Estimates from a network trained on simulations for known or invented materials (not first-principles results):

formula	space group	functional	hole DOS effective mass [m_0]
Rb3GdI4Br2	C2	ML-r²SCAN+rVV10	3.16
Gd3H8CoS2O6	C2	ML-r²SCAN+U+rVV10	6.3
CrTl2RbI6	R-3	ML-r²SCAN+U+rVV10	2.39
TlH3P4O12	P1	ML-DFT (r2SCAN)	6.9
CuC6N2H4Br2	Pmc2_1	ML-r²SCAN+rVV10	5.7
MoSnCoO6	P4_2nm	ML-r²SCAN+U	10.7
Ti3MgO4N2	P1	ML-DFT (r2SCAN)	4.2
C2H5ON6GeIn	P2_1/c	ML-r²SCAN+rVV10	7.7
ZrHgO3	R3c	ML-DFT (r2SCAN)	7.6
LiK2CsS2	Pnnm	ML-r²SCAN+rVV10	4.1
C3H7P4I	C2/c	ML-r²SCAN+rVV10	3.9
Na3AgN4O12	R32	ML-DFT (r2SCAN)	18.7
La2Sr6TeSe5S3	P-1	ML-r²SCAN+rVV10	1.36
LaCrMoO6	P-31c	ML-r²SCAN+U	5.4
C7H9NO2	Pnma	ML-r²SCAN+rVV10	7.7
BeSrSi2As4	I-4	ML-DFT (r2SCAN)	0.57